ML-r2SCAN gives SrRhSb3 in I4mm, #107 a square root of the mean-square Fermi velocity of 6.0 ×10⁵ m/s. ML-r2SCAN predicts that Sr2Ag3AlSn4 in P-4m2, #115 has a square root of the mean-square Fermi velocity of 8 ×10⁵ m/s.